Machine-learning estimates for materials that may not exist (not first-principles results):

Q: What does ML-r²SCAN+rVV10 give for a-In<sub>0.5</sub>Ga<sub>0.4</sub>Sn<sub>0.1</sub>O<sub>1.55</sub> (remark: a learned potential made the glass)?
A: The formation energy is -1.86 eV/atom.

Q: What does ML-r²SCAN+rVV10 give for a-LuAlO<sub>x</sub>N<sub>y</sub> (Lu:Al = 67:33, O:N = 89:11) (remark: a learned potential made the glass)?
A: The formation energy is -3.33 eV/atom.

Q: What does ML-r²SCAN+rVV10 give for a-Ta<sub>0.39</sub>Li<sub>0.32</sub>Se<sub>0.29</sub> (remark: a learned potential made the glass)?
A: The formation energy is -0.60 eV/atom.

Q: What does ML-r²SCAN+rVV10 give for amorphous Sb20Ge15Se48Te17 (remark: a learned potential made the glass)?
A: The formation energy is -0.14 eV/atom.

Q: What does ML-r²SCAN+rVV10 give for a-Ga<sub>0.28</sub>Ag<sub>0.13</sub>As<sub>0.18</sub>Te<sub>0.41</sub> (remark: a learned potential made the glass)?
A: The formation energy is -0.14 eV/atom.

Task: estimate the ML-r²SCAN+rVV10 result for a-Sr<sub>0.62</sub>P<sub>0.09</sub>N<sub>0.29</sub> (density 2.589 g/cm³) (remark: a learned potential made the glass).
Answer: formation energy -0.71 eV/atom

Q: What does ML-r²SCAN+rVV10 give for amorphous Ga15In5Te80 (remark: a learned potential made the glass)?
A: The formation energy is -0.09 eV/atom.

Task: estimate the ML-r²SCAN+rVV10 result for a-In<sub>0.37</sub>Se<sub>0.63</sub> (remark: a learned potential made the glass).
Answer: formation energy -0.55 eV/atom

Q: What does ML-r²SCAN+rVV10 give for amorphous Si59La37Zn4 oxide (remark: a learned potential made the glass)?
A: The formation energy is -3.28 eV/atom.

Task: estimate the ML-r²SCAN+rVV10 result for a-Hf<sub>0.5</sub>Al<sub>0.31</sub>B<sub>0.19</sub>O<sub>1.75</sub> (remark: a learned potential made the glass).
Answer: formation energy -3.38 eV/atom

Q: What does ML-r²SCAN+rVV10 give for a-Ga<sub>0.44</sub>S<sub>0.56</sub> (remark: a learned potential made the glass)?
A: The formation energy is -0.71 eV/atom.

Q: What does ML-r²SCAN+rVV10 give for a-Si<sub>0.3</sub>As<sub>0.09</sub>Se<sub>0.3</sub>S<sub>0.31</sub> (remark: a learned potential made the glass)?
A: The formation energy is -0.42 eV/atom.

Task: estimate the ML-r²SCAN+rVV10 result for a-Si<sub>0.35</sub>P<sub>0.29</sub>Te<sub>0.19</sub>B<sub>0.17</sub>O<sub>2.06</sub> (remark: a learned potential made the glass).
Answer: formation energy -2.30 eV/atom

Task: estimate the ML-DFT (r2SCAN) result for amorphous Co<sub>0.66</sub>Zr<sub>0.18</sub>Nb<sub>0.16</sub> alloy (remark: a learned potential made the glass).
Answer: formation energy -0.01 eV/atom

Task: estimate the ML-r²SCAN+rVV10 result for a-SiScO<sub>x</sub>N<sub>y</sub> (Si:Sc = 68:32, O:N = 67:33) (remark: a learned potential made the glass).
Answer: formation energy -2.54 eV/atom

Q: What does ML-r²SCAN+rVV10 give for amorphous Ni50P50 oxynitride with 50% N (remark: a learned potential made the glass)?
A: The formation energy is -1.28 eV/atom.